- MnPdSO6 (space group P-31c): ML-r2SCAN+U hole mass 5 m_e
- monoclinic ZrH2F2 (space group P2_1): ML-r2SCAN+rVV10 hole mass 0.9 m_e
- orthorhombic Na6V5Ag9F40 (space group C222): ML-r2SCAN+rVV10 hole mass 7 m_e
- RbVH2Cl8 (space group P-1): ML-r2SCAN+rVV10 hole mass 4 m_e
- triclinic Ge14H18O10S2 (space group P-1): ML-r2SCAN+rVV10 hole mass 2.7 m_e
- orthorhombic RbInTeSe (space group Ima2): ML-r2SCAN+rVV10 hole mass 0.9 m_e
- tetragonal Mg2RhH5 (space group P4/nmm): ML-r²SCAN hole mass 0.7 m_e
- rhombohedral YMgAuO3 (space group R-3m): ML-r²SCAN hole mass 1.3 m_e
- hexagonal K6Cs3InSb4 (space group P6_3/mmc): ML-r2SCAN+rVV10 hole mass 2.1 m_e
- triclinic GdSbRuO6 (space group P1): ML-r2SCAN+U hole mass 5 m_e
- Cs3CoO3 (space group P-1): ML-r²SCAN hole mass 28 m_e
- VZn2BiSe3O3 (space group Pnma): ML-r2SCAN+rVV10 hole mass 1.3 m_e
- trigonal MgTcCl6 (space group P-31m): ML-r2SCAN+rVV10 hole mass 5 m_e
- orthorhombic BaSnS2 (space group Pmc2_1): ML-r2SCAN+rVV10 hole mass 0.6 m_e
- tetragonal KNa2PS4 (space group I-42m): ML-r2SCAN+rVV10 hole mass 1.9 m_e
- La2(TeO3)3 (space group Pnma): ML-r²SCAN hole mass 2.4 m_e